# Approximate values from a learned model for known or invented materials

* Cu2LiPSe4 (I-42m): ML-r²SCAN and r²SCAN+rVV10 static dielectric constant 10
* O6Sn5 (P21/c): ML-r²SCAN and r²SCAN+rVV10 static dielectric constant 12
* Li2CdSiTe2S2 (C2): ML-r²SCAN and r²SCAN+rVV10 static dielectric constant 9
* Ca2GeSe3 (Immm): ML-r²SCAN and r²SCAN+rVV10 static dielectric constant 72
* Ho6Si2Te3Se10 (Immm): ML-r²SCAN and r²SCAN+rVV10 static dielectric constant 14
* GdCoO3 (P63cm): ML-r²SCAN+U, with HSE06's ε∞ static dielectric constant 14
* BaCaO6SeSr (F-43m): ML-r2SCAN static dielectric constant 20
* Ba4CaInSb5Zn (Cmc21): ML-r²SCAN and r²SCAN+rVV10 static dielectric constant 18
* In8Mg3S16Zn (P-4m2): ML-r²SCAN and r²SCAN+rVV10 static dielectric constant 11
* InLaO3 (P4/m): ML-r²SCANh static dielectric constant 18
* Ag2Sb8Te3O24 (P-1): ML-r2SCAN static dielectric constant 20
* RbCdBr3 (Pm-3m): ML-r²SCAN and r²SCAN+rVV10 static dielectric constant 14
* Sr3Sn3Bi2S9 (P1): ML-r²SCAN and r²SCAN+rVV10 static dielectric constant 39
* Cd2In3Sc3Se13Zn2 (P-4): ML-r²SCAN and r²SCAN+rVV10 static dielectric constant 10
* Y3CuGeS7 (P63): ML-r2SCAN static dielectric constant 15
* Ge2MgO12PbSiSr3 (P-1): ML-r2SCAN static dielectric constant 11
* As2Mg3O2Sr2 (I4/mmm): ML-r2SCAN static dielectric constant 17
* Ca2MgAl2Si3O12 (P-1): ML-r2SCAN static dielectric constant 9
* InO6TaTe (P-31c): ML-r2SCAN static dielectric constant 47
* Mg3O6RhTb (R-3c): ML-r2SCAN static dielectric constant 17
* YF3 (Pnma): ML-r²SCAN and HSE06 static dielectric constant 10
* BaLa2S5Zn (I4/mcm): ML-HSEsol static dielectric constant 20
* Cd2O9V3 (P1): ML-r²SCAN+U, with HSE06's ε∞ static dielectric constant 14
* Cu5Li2O14Si4 (P-1): ML-PBEsol+U static dielectric constant 8